Surrogate-model predictions

Within surrogate r2SCAN+rVV10, a CaGeN2 (110)/KNdTe2 (0001) junction is found to have a work of separation W_sep of 0.39 J/m2.

K(110) on Mg-ended KMgF3(001) (cubic perovskite structure) was studied in surrogate r2SCAN+rVV10 (remark: this method failed a lab check: a work of adhesion's change between two substrates), where its work of separation W_sep equals 0.32 J/m2.

Within surrogate r2SCAN+rVV10, a Cu3Au (100)/ZrGe2 (001) junction is found to have a work of separation W_sep of 2.71 J/m2.

Within surrogate r2SCAN+rVV10, a ZnGa2Te4 (100)/ZnCl2 (100) junction is found to have a work of separation W_sep of 0.24 J/m2.